Machine-learning estimates, not calculations

We ran surrogate r2SCAN+rVV10 on Zr5Te4 (100) covered by ZrTe2 (0001) and found that its interface separation energy is 0.33 J/m^2. We ran surrogate r2SCAN+rVV10 on SiO2 (110) [I-42d] covered by Ru (10-11) (remark: this method failed a lab check: work of separation) and found that its interface separation energy is 1.85 J/m^2. We ran surrogate r2SCAN+rVV10 on HfIr3 (111) covered by ScPd3 (111) and found that its interface separation energy is 4.86 J/m^2. When CoPt (001) covered by Au (110) is calculated with surrogate r2SCAN+rVV10, the interface separation energy is 3.24 J/m^2. We ran surrogate r2SCAN+rVV10 on CaTiO3 (100) covered by CdP2 (100) and found that its interface separation energy is 0.82 J/m^2. We ran surrogate r2SCAN+rVV10 on Pm-3m TbZn(110) on R-3m SrCN2(01-12) (remark: this method failed a lab check: work of separation) and found that its interface separation energy is 0.93 J/m^2. When BaAg5 (10-10) covered by TiC (100) is calculated with surrogate r2SCAN+rVV10, the interface separation energy is 1.32 J/m^2. We ran surrogate r2SCAN+rVV10 on Cu3Ge (001) covered by ZrPtGe (101) and found that its interface separation energy is 2.54 J/m^2.